Properties predicted by machine learning

At the ML-r2SCAN+rVV10 level, tetragonal Sn₂GeAs₄ (space group I4̄) shows a valence-band hole effective mass of 0.33 m_e.

According to ML-r2SCAN+rVV10, cubic Hg₇SnAs₄I₆ (space group P2₁3) has a valence-band hole effective mass of 2.14 m_e.

According to ML-r2SCAN+rVV10, orthorhombic K₂ZnS₂ (space group Ccce) has a valence-band hole effective mass of 2.26 m_e.

According to ML-r2SCAN+rVV10, trigonal ordered W₀.₇₅Mo₀.₂₅Te₁.₅Se₀.₅ (space group P3m1) has a valence-band hole effective mass of 0.86 m_e.

According to ML-r2SCAN+U, monoclinic Se₂F₅ (space group C2/c) has a valence-band hole effective mass of 2.32 m_e.

At the ML-r²SCAN level, orthorhombic Sr₃CrN₄ (space group Pmn2₁) shows a valence-band hole effective mass of 2.11 m_e.

According to ML-r2SCAN+rVV10, averaged at 300 K, rhombohedral InCr₃(ScO₃)₄ (space group R3̄) has a mean hole effective mass m_h* of 9.4 m_e.

At the ML-r2SCAN+rVV10 level, orthorhombic CaHfBr₆ (space group Immm) shows a valence-band hole effective mass of 1.60 m_e.

According to ML-r2SCAN+rVV10, Cs2OsCl2F4 (space group Fmmm) has a valence-band hole effective mass of 7.0 m_e.

According to ML-r2SCAN+rVV10, RhOF (space group P21) has a valence-band hole effective mass of 2.92 m_e.

According to ML-r2SCAN+rVV10, Pb13H18Br4O3Se (space group P-1) has a valence-band hole effective mass of 2.01 m_e.

At the ML-r2SCAN+U level, monoclinic LiCr₃O₈ (space group C2/m) shows a valence-band hole effective mass of 10.5 m_e.

According to ML-r²SCAN, orthorhombic BaSrLaNbO₆ (space group P222) has a valence-band hole effective mass of 4.3 m_e.

At the ML-r2SCAN+U level, rhombohedral BaAu₃Fe₃TiO₁₂ (space group R3) shows a valence-band hole effective mass of 3.7 m_e.

At the ML-r²SCAN level, hexagonal BaHfSe₃ (space group P6₃cm) shows a valence-band hole effective mass of 0.66 m_e.

According to ML-r2SCAN+rVV10, Li2MoS4 (space group Pnma) has a valence-band hole effective mass of 1.35 m_e.